Predictions of a model fitted to DFT for real and hypothetical materials (not calculations)

Sr3BiP [Pnma, #62] / ML-HSE / estimated band gap: 1.23 eV
BaCa7Pb4O12 [P2_12_12_1, #19] / ML-HSE / estimated band gap: 2.82 eV